ML estimates for real and hypothetical materials:

Compound; Space group; Functional; Remark; Estimated VBM–CBM gap [eV]
LiAlF4; P2_1/c; ML-evGW0; -; 11.3
Li4O(OH)2; I4/mmm; ML-HSE; -; 5.8
SrZn2F6; P-31m; ML-HSE; -; 7.1
Tl4V4Cl9F3; Pm-3m; ML-HSE; -; 2.9
K6AsPRh; R-3m; ML-HSE; -; 0.0
CuGa3As2Te2; P1; an ML model of an optimally tuned hybrid with spin-orbit coupling; -; 1.0
Cs8Ba6Tm6SnTe7O42; R-3; ML-HSE; 4f levels left out; 4.1
Ba2SrSi6S12N2; P-3; ML-GW (G0W0@r2SCAN); -; 5.0
Ag4Zn4Al; I4/mmm; ML-HSE; -; 0.0
Rb2Ca2Si2O7; P-31m; ML-HSE; -; 6.4
CaAl2Th2O7(OH)2·H2O; Pnma; ML-HSE; -; 6.2
CuMgTiO4; P4_122; ML-HSE; -; 3.4
MgB2O4; P4_1; ML-DD-r2SCANH with spin-orbit coupling; -; 10.4
Pb2GeO4; P4_2/mbc; ML-G0W0 with spin-orbit coupling; -; 3.4
RuW3B4; P-6m2; ML-HSE; -; 0.0
RbVO2F2; Pnma; ML-HSE; -; 4.2
Al2SnTe; I-42d; ML-HSE06 with spin-orbit coupling; -; 1.3
HoSbO4; I41/amd; ML-GW (G0W0@r2SCAN); 4f levels left out; 5.2
Ba8Hf3Ta4O24; I4/mmm; ML-HSE; -; 4.4
GeNb2Se4; P2_1/c; ML-HSE; -; 0.1
Li3GeB2S5; Cc; ML-HSE; -; 2.7
RbLiZn2O3; P42/mnm; ML-HSE; -; 3.5
CoPaBr6F2; Amm2; ML-HSE; -; 1.5
BeYO4; Pnma; ML-HSE; -; 3.0